formula & symmetry & functional & shear modulus G [GPa] \\
\hline
LiGd2IrO6 & P21/c & ML-DFT (r2SCAN) & 59 \\
Ni6Sn2S5O5 & P-1 & ML-r2SCAN+U & 40.0 \\
Ga2Pt3Tm & C2/m, no. 12 & ML-DFT (r2SCAN) & 54 \\
SrThSb2 & R-3m & ML-r2SCAN+rVV10 & 30.5 \\
Cd4Sb2O9 & P-3c1, no. 165 & ML-DFT (r2SCAN) & 45.5 \\
MnMgCu2O4 & I-42m, no. 121 & ML-DFT (r2SCAN) & 30.3 \\
SnCa4O5 & P-3m1, no. 164 & ML-DFT (r2SCAN) & 61 \\
NiCu24As7Se25S7 & Cm, no. 8 & ML-DFT (r2SCAN) & 23.7 \\
SnCr4AgSe8 & F-43m, no. 216 & ML-DFT (r2SCAN) & 19.4 \\
AlTc2Ge3 & Amm2, no. 38 & ML-DFT (r2SCAN) & 121 \\
LaFeIn & P-62m & ML-DFT (r2SCAN) & 25.2 \\
SnNa2N2 & P-3m1, no. 164 & ML-DFT (r2SCAN) & 51 \\